Estimated by a model fitted to DFT

crystal, functional, remark, work of separation [J/m²]
rhombohedral Ti2O3(0001) covered by tetragonal TiAl(001), ML-predicted r2SCAN+rVV10, -, 2.8
R-3m Y2C(0001) on Fddd RuGa2(001), ML-predicted r2SCAN+rVV10, this method failed a lab check: work of separation, 3.1
Fd-3m LiZn(100) on P6/mmm BaAg5(0001), ML-predicted r2SCAN+rVV10, -, 1.8
rhombohedral CdCl2(0001) covered by orthorhombic SrIn2O4(001), ML-predicted r2SCAN+rVV10, -, 0.4
cubic Li3Sb(100) covered by cubic Rb2O(100), ML-predicted r2SCAN+rVV10, -, 1.3
cubic BP(110) covered by cubic CoSi2(111), ML-predicted r2SCAN+rVV10, this method failed a lab check: work of separation, 2.2
orthorhombic PtGe2(110) covered by orthorhombic ZrPtGe(100), ML-predicted r2SCAN+rVV10, -, 3.3
tetragonal Ca4Bi2O(001) covered by tetragonal CoPt(100), ML-predicted r2SCAN+rVV10, this method failed a lab check: work of separation, 1.9
Fm-3m Ac(111) on Pmmn RuB2(110), ML-predicted r2SCAN+rVV10, -, 2.8
P-6m2 TaN(10-10) on P63/mmc Cd(0001), ML-predicted r2SCAN+rVV10, -, 0.8
orthorhombic SrY2O4(001) covered by hexagonal AlN(10-10), ML-predicted r2SCAN+rVV10, -, 1.8
tetragonal LaCuOS(102) covered by hexagonal TaSi2(0001), ML-predicted r2SCAN+rVV10, this method failed a lab check: work of separation, 1.7